ML estimates for possibly hypothetical materials (not simulated directly):

Ca2Au5Ga3 [Ibam, #72]
functional: ML-DFT-r2SCAN
λ at the reflectance dip: 504 nm

Sc3BC3 [Cmcm, #63]
functional: ML-DFT-r2SCAN
λ at the reflectance dip: 466 nm

La6MgS8 [Fm-3m, #225]
functional: ML-DFT-r2SCAN
λ at the reflectance dip: 560 nm

HfRuPtPd [Pmmm, #47]
functional: ML-DFT-r2SCAN
λ at the reflectance dip: 622 nm

Hf5Os4Cu [P4/mmm, #123]
functional: ML-DFT-r2SCAN
λ at the reflectance dip: 425 nm

Co12CuSn3Pd16 [Pbcm]
functional: ML-DFT-r2SCAN
λ at the reflectance dip: 513 nm

Mg32C15P [Pmm2, #25]
functional: ML-DFT-r2SCAN
λ at the reflectance dip: 531 nm

Zr3Zn6In10Au2 [Pbcn, #60]
functional: ML-DFT-r2SCAN
λ at the reflectance dip: 524 nm

Ca2Al3Ga9CoCu8 [R3m, #160]
functional: ML-DFT-r2SCAN
λ at the reflectance dip: 567 nm

Ca2SnGa5 [Cmcm, #63]
functional: ML-DFT-r2SCAN
λ at the reflectance dip: 568 nm

ScIrPtAl [I-4m2, #119]
functional: ML-DFT-r2SCAN
λ at the reflectance dip: 433 nm

TiPd2Fe2 [P2_1/m, #11]
functional: ML-DFT-r2SCAN
λ at the reflectance dip: 493 nm

Sr2AuAl4Ge3 [P-4m2]
functional: ML-DFT-r2SCAN
λ at the reflectance dip: 553 nm

MgZr6Zn5 [Immm, #71]
functional: ML-DFT-r2SCAN
λ at the reflectance dip: 483 nm

Hf4CuGaN2 [P-6m2, #187]
functional: ML-DFT-r2SCAN
λ at the reflectance dip: 518 nm

Ti2Tc3Pd [P63/mmc]
functional: ML-DFT-r2SCAN
λ at the reflectance dip: 466 nm

Sn2Pd4ZnGa [P-3m1]
functional: ML-DFT-r2SCAN
λ at the reflectance dip: 521 nm

BaLaPdSi3 [Fmmm, #69]
functional: ML-DFT-r2SCAN
λ at the reflectance dip: 516 nm

Ca3Tl2As [P-3m1]
functional: ML-DFT-r2SCAN
λ at the reflectance dip: 452 nm

Th4Sn5Ga2 [P2/m, #10]
functional: ML-DFT-r2SCAN
λ at the reflectance dip: 458 nm

Ca2CoRu3B4 [P-4m2]
functional: ML-DFT-r2SCAN
λ at the reflectance dip: 524 nm

Yb3O2S2 [C2/m, #12]
functional: ML-DFT-r2SCAN
λ at the reflectance dip: 621 nm

Po2NiSe [Cmcm, #63]
functional: ML-DFT-r2SCAN
λ at the reflectance dip: 502 nm

LaPdAuGa2 [P4/nmm, #129]
functional: ML-DFT-r2SCAN
λ at the reflectance dip: 465 nm